Estimates, from a fitted model

For each compound: ML-estimated melting temperature [K]; ML-estimated coefficient of thermal conductivity [W/(m K)]; ML-estimated Debye temperature θ_D [kelvins]; ML-estimated polycrystalline bulk modulus [GPa]; ML-estimated coefficient of linear thermal expansion [10⁻⁶/K]
SrSc2In2: 1446 12.1 242 47.7 15
RbCaI3: 845 0.64 125 13.8 35
CdLi2: 616 56 238 26.6 35
PrAl2BrO4: 1791 3.54 433 97 11
K2LaI5: 818 0.54 123 13.7 33
K2Hg6Pb: 577 10.2 103 25.6 36
InAg3S3: 992 0.343 164 45.1 15
CsNdCdSe3: 1390 0.79 163 24.1 19